These calculated values have been blurred a little, so none is exact.

At the approximate HSE06 hybrid DFT level, the [0 1 0] migration barrier for vacancy-mediated Al diffusion on the Ga sublattice in gallium sesquioxide (Ga2O3) (C2/m, #12, β-phase, q = -3) (remark: r2SCAN's barrier changed by -0.31 eV from the smaller supercell to the larger, so it may not be converged in the cell's size) is about 2.1 eV.
The approximate r2SCAN meta-GGA prediction for the ΔEm for 3D migration of interstitial Ti (Ti_i) diffusion in yttrium sesquioxide (Y2O3) (Ia-3, #206, bixbyite, q = +4) (remark: r2SCAN's barrier changed by -0.51 eV from the smaller supercell to the larger, so it may not be converged in the cell's size) is 1.91 eV.
Note that the approximate HSE06 hybrid DFT ΔEm for 3D migration for Be migration by the interstitial mechanism in InP (F-43m, zinc-blende, charge +2) is 1.1 eV.
Turning to Al migration by the interstitial mechanism in TiO2 (I41/amd, anatase, charge +3), the approximate HSE06 hybrid DFT ΔEm for 3D migration amounts to 1.19 eV.
The approximate HSE06 hybrid DFT data give the ΔEm for 3D migration for vacancy-mediated O diffusion on the Si sublattice in carborundum (SiC) (F-43m, #216, 3C, q = -2, unpaired electrons: 2) (remark: If the spin changes on the way, to 0 unpaired electrons, the barrier in r2SCAN could be as low as 6.79 eV; If the spin changes on the way, to 0 unpaired electrons, the barrier in HSE06 could be as low as 6.85 eV; In r2SCAN, in the smaller cell, this record's own spin lies at only 7.41 eV at the highest saddle of the path with 0 unpaired electrons) as 8.9 eV.
Next is interstitial N (N_i) diffusion in hafnium(IV) silicate (HfSiO4) (I41/amd, #141, zircon-type, q = -3), where approximate HSE06 hybrid DFT puts the [0 1 0] migration barrier at about 1.59 eV.
The approximate r2SCAN meta-GGA number for the [1 0 -1] migration barrier of vacancy-mediated Zn diffusion on the Ti sublattice in titanium disilicide (TiSi2) (Fddd, #70, C54) is about 3.67 eV.
The ΔEm for 3D migration that approximate r2SCAN meta-GGA assigns to vacancy-mediated Si diffusion on the Ge sublattice in germanium (Ge) (q = -2, unpaired electrons: 2) (remark: The lowest form has the vacancy as far from the guest as the definition allows, so they may repel, and be kept together only by the definition; At the lowest form or the saddle a carrier is only weakly bound, and spreads over much of the supercell; If the spin changes on the way, to 0 unpaired electrons, the barrier in r2SCAN could be as low as 0.39 eV; If the spin changes on the way, to 0 unpaired electrons, the barrier in HSE06 could be as low as 0.41 eV) is 0.72 eV.
If you need the [0 1 0] migration barrier for C migration by the interstitial mechanism in Al2O3 (C2/m, θ-phase, charge -2), approximate r2SCAN meta-GGA gives about 1.84 eV.
For interstitial Ta (Ta_i) diffusion in lanthanum sesquioxide (La2O3) (P-3m1, #164, hexagonal, q = +2, unpaired electrons: 3), the migration barrier in the (0 0 1) plane expected from approximate r2SCAN meta-GGA is about 1.95 eV.
When S migration by the vacancy mechanism in BeO (P63mc, wurtzite, on O's site, paired with a vacancy of O, charge 0) (remark: At the highest saddle the closed shell isn't the lowest electronic state) is treated with approximate HSE06 hybrid DFT, the migration barrier in the (0 0 1) plane is about 5.0 eV.
At the approximate r2SCAN meta-GGA level, the ΔEm for 3D migration for interstitial Ag (Ag_i) diffusion in red copper oxide (Cu2O) (Pn-3m, #224, cuprite, q = +1) (remark: The lowest form's or the saddle's largest moves, in the smaller cell and then in HSE06, add up to over 0.8 Å, so HSE06's value is less sure) is 0.3 eV.
